# Output of a DFT surrogate for materials that may not exist (not calculations)

## Sr4In2S5(0001) surface [R-3m]
ML-r2SCAN meta-GGA results
valence band maximum below the vacuum level: 5.05 eV

## PdOZn2 [P2/m]
ML-r2SCAN meta-GGA results
enthalpy of formation: -0.92 eV per atom

## trigonal Nd2O2Se(0001) covered by tetragonal BaHI(001)
ML-r2SCAN+rVV10 with HSE06 band edges results
remark: 4f levels left out
VBO (BaHI relative to Nd2O2Se): -1.18 eV

## Bi2Se3 (bismuth selenide) [Pnma], Nd substituting for Bi, in the growth that favours it most
ML-r2SCAN+rVV10 with HSE06 band edges results
remark: further charges may be stable
defect formation energy with E_F halfway between the VBM and CBM: 0.24 eV

## a-Al2O3–La3Ru interface
ML-r2SCAN meta-GGA results
remark: a learned potential made the glass; this method failed a lab check
gate electrode EWF: 3.35 eV

## CaPdBi3 [Amm2]
ML-r2SCAN+rVV10 results
K_0: 52 GPa

## melt-quenched amorphous B0.6Mg0.23Si0.17O1.47
ML-r2SCAN+rVV10 results
remark: a learned potential made the glass
formation energy relative to the pure elements: -2.70 eV per atom

## MgV9FeNi2C7 [P1]
ML-r2SCAN meta-GGA results
intrinsic resistivity at 300 K: 106 μΩ-cm

## RbCrSnTe3 [P21/m]
ML-HSE06 hybrid DFT results
predicted electronic band gap: 0.68 eV

## CeThN2 [R-3m]
ML-r2SCAN meta-GGA results
intrinsic resistivity at 300 K: 20.8 μΩ-cm

## a-SiO2–Tc3Ru interface
ML-r2SCAN meta-GGA results
remark: a learned potential made the glass; this method failed a lab check
gate electrode EWF: 4.20 eV

## MgHfSe3 [Fddd], H interstitial defect
an ML model of the study of a defect (r2SCAN+rVV10, against HSE06's band edges) results
remark: further charges may be stable
defect formation energy at mid-gap under the most favorable growth conditions: 1.37 eV

## Y0.5Bi0.5Ga0.25Lu0.75O3/PbZr0.25Ge0.75O3 on NaSbO3(001)
an ML model of a dielectric-dependent hybrid + SOC results
remark: this method failed a lab check
VBO (Y0.5Bi0.5Ga0.25Lu0.75O3 relative to PbZr0.25Ge0.75O3): 0.51 eV

## Ba2ScNbO6 [P4mm]
ML-r2SCAN and HSE06 results
high-frequency dielectric constant: 4.40

## LuAgO2 [P212121], at 300 K
ML-r2SCAN meta-GGA results
isotope-pure lattice thermal conductivity (LTC): 3.5 W m⁻¹ K⁻¹

## In(BF4)3 [P63/m]
ML-r2SCAN meta-GGA results
conduction-band effective mass: 1.03 m_e